# Properties predicted by machine learning for known or invented materials (not calculations)

We ran ML-DD-RSH-CAM on a Pm substitutional on Li in LiCuTe [R-3m, #166] (remark: further charges may be stable; 4f levels left out) and found that its (0/−1) CTL above the VBM is 2.08 eV.
When a missing Ta atom in Zn4Ta2O9 [P2_1/c, #14] is calculated with ML-r2SCAN with HSE06 band edges (remark: further charges may be stable), the (0/−1) CTL above the VBM is 1.49 eV.
When a N substitutional on S in Pt2PbS6 [C2/m, #12] is calculated with ML-HSE06 (remark: further charges may be stable), the (0/−1) CTL above the VBM is 0.78 eV.
When Li on Sn's site in Nb2NiRuSn2 [I-42d] is calculated with ML-HSE06 (remark: further charges may be stable), the (0/−1) CTL above the VBM is 0.02 eV.
We ran ML-r2SCAN with HSE06 band edges on a Mn substitutional on Al in aluminium selenide [Cc, #9] (remark: further charges may be stable) and found that its (0/−1) CTL above the VBM is 0.76 eV.
When Cl on O's site in YVO4 [I41/amd] is calculated with ML-r2SCAN with HSE06 band edges (remark: further charges may be stable), the (0/−1) CTL above the VBM is 4.49 eV.
When an Al substitutional on Sn in stannic oxide [P4_2/mnm, #136] is calculated with ML-r2SCAN (remark: further charges may be stable), the (0/−1) CTL above the VBM is 0.89 eV.
We ran ML-r2SCAN with HSE06 band edges on a K substitutional on Ba in BaRuSi3O9 [P-6c2, #188] (remark: further charges may be stable) and found that its (0/−1) CTL above the VBM is 0.94 eV.
We ran ML-r2SCAN+rVV10 with HSE06 band edges on a Si substitutional on As in Na3BAs2 [C2/c, #15] (remark: further charges may be stable) and found that its (0/−1) CTL above the VBM is 0.88 eV.
When As on Se's site in BaZnSnSe4 [Cc] is calculated with ML-HSE06 (remark: further charges may be stable), the (0/−1) CTL above the VBM is 1.10 eV.
When Cu vacancy in Cu3Ga3S4Se2 [C2] is calculated with ML-r2SCAN+rVV10 with HSE06 band edges (remark: further charges may be stable), the (0/−1) CTL above the VBM is 0.06 eV.
We ran ML-HSE06 on Mg on In's site in In2MoO6 [P42/mnm] (remark: further charges may be stable) and found that its (0/−1) CTL above the VBM is 0.67 eV.
We ran ML-r2SCAN+rVV10 with HSE06 band edges on In vacancy in AgCa2InTe4 [I-42m] (remark: further charges may be stable) and found that its (0/−1) CTL above the VBM is 0.88 eV.
We ran ML-HSE06 on an Al substitutional on Si in Ge9Si [R3m, #160] (remark: further charges may be stable) and found that its (0/−1) CTL above the VBM is 0.01 eV.
We ran ML-r2SCAN with HSE06 band edges on a missing F atom in ZnAu2F8 [P2_1/c, #14] (remark: further charges may be stable) and found that its (0/−1) CTL above the VBM is 3.85 eV.
When a Co substitutional on Zr in Ca2ZrTiSi2O10 [P-1, #2] is calculated with ML-r2SCAN with HSE06 band edges (remark: further charges may be stable), the (0/−1) CTL above the VBM is 1.93 eV.
We ran ML-HSE06 on a C substitutional on N in silicon nitride [Fd-3m, #227] (remark: further charges may be stable) and found that its (0/−1) CTL above the VBM is 1.73 eV.
We ran ML-HSE06 on Zn vacancy in MgZn4Te5 [P3m1] (remark: further charges may be stable) and found that its (0/−1) CTL above the VBM is 0.31 eV.
When a Ge substitutional on P in HgIn4P4Se [R3m, #160] is calculated with ML-DD-RSH-CAM (remark: further charges may be stable), the (0/−1) CTL above the VBM is 0.15 eV.
We ran ML-DD-RSH-CAM on antisite Bi on the S sublattice in YBiS3 [P2_1/m, #11] (remark: further charges may be stable) and found that its (0/−1) CTL above the VBM is 1.20 eV.
We ran ML-HSE06 on Se on S's site in Sr4SeS3 [C2/m] (remark: further charges may be stable) and found that its (0/−1) CTL above the VBM is 3.76 eV.
We ran ML-DD-RSH-CAM on a missing Si atom in GeSiSe3 [C2/m, #12] (remark: further charges may be stable) and found that its (0/−1) CTL above the VBM is 0.38 eV.
We ran ML-HSE06 on a Be substitutional on B in boron phosphate [I-4, #82] (remark: further charges may be stable) and found that its (0/−1) CTL above the VBM is 1.34 eV.
When a Li substitutional on Hg in HgCdTe2 [P3m1, #156] is calculated with ML-r2SCAN+rVV10 with HSE06 band edges (remark: further charges may be stable), the (0/−1) CTL above the VBM is 0.04 eV.
When F on O's site in BaMoO4 [I41/a] is calculated with ML-r2SCAN with HSE06 band edges (remark: further charges may be stable), the (0/−1) CTL above the VBM is 5.25 eV.
We ran ML-r2SCAN with HSE06 band edges on a N substitutional on O in HfSn6O8 [R-3, #148] (remark: further charges may be stable) and found that its (0/−1) CTL above the VBM is 0.40 eV.
When N vacancy in GaIn7N8 [Cm] is calculated with ML-HSE06 (remark: further charges may be stable), the (0/−1) CTL above the VBM is 1.39 eV.
We ran ML-r2SCAN+rVV10 with HSE06 band edges on a Te substitutional on S in WMoS4 [Cmm2, #35] (remark: further charges may be stable) and found that its (0/−1) CTL above the VBM is 1.54 eV.
When H in an interstitial position in PbPd2TiO5 [P2_1/c, #14] is calculated with ML-HSE06 (remark: further charges may be stable), the (0/−1) CTL above the VBM is 1.69 eV.
When a B substitutional on Si in SrCaSi [Pnma, #62] is calculated with ML-HSE06 (remark: further charges may be stable), the (0/−1) CTL above the VBM is 0.66 eV.
We ran ML-r2SCAN+rVV10 with HSE06 band edges on a Cr substitutional on Ga in gallium(III) arsenide [F-43m, #216] (remark: further charges may be stable) and found that its (0/−1) CTL above the VBM is 0.82 eV.